ML-r2SCAN+rVV10 gives two-layer NbFe₂Te₂ (remark: this method failed a lab check) a work of separation of 0.370 J/m2.

ML-r2SCAN+rVV10 predicts that the Ti₂CaMgO₆(1 3 0) surface (Cmcm) has an ionization potential (IP) of 5.96 eV.

ML-r2SCAN+rVV10 with HSE06 band edges predicts that a ThNiSn(110)/Y₂SiO₅(201̄) junction has a VBO (ThNiSn relative to Y₂SiO₅) of 4.41 eV.

ML-r2SCAN+rVV10 with HSE06 band edges predicts that P substituting for S (P_S) in NbAg₃S₄ (P4̄3m) (under the most favorable growth conditions for the defect) (remark: further charges may be stable) has an E_form (EF at midgap) of 2.26 eV.

ML-r2SCAN+rVV10 gives Ag₂₂S₇₈ glass (remark: a learned potential made the glass) a Young's modulus (Y) of 23.3 GPa.

ML-r2SCAN+rVV10 predicts that BeZn₄O₅ (R3̄m) has a me* of 0.29 m_0.

ML-r²SCAN gives Cs10Lu10O19 (C2) a high-frequency dielectric constant ε∞ (r2SCAN) of 3.87.

ML-r2SCAN+U, with HSE06's ε∞ gives MnNiAc₂O₆ (Fmmm) a static k value of 27.3.

ML-r²SCAN predicts that amorphous SiO₂/HfO₂ with a mixed-oxide dipole layer (75% W, 25% Na) (remark: a learned potential made the glass; this method failed a lab check; the HfO2 is largely crystalline) has a ΔVt of -0.670 V.

ML-r2SCAN+U gives Ni₂La₂O₇ (Imma) a ΔEf of -2.11 eV/atom.

ML-r2SCAN+rVV10 gives a-Sn16.7Ti10Si5.7Zr1O66.7 (remark: a learned potential made the glass) a Young's modulus (Y) of 111 GPa.

ML-r²SCAN gives BiHf on amorphous SiO2 (remark: a learned potential made the glass; this method failed a lab check) an effective workfunction Φ_eff of 4.19 eV.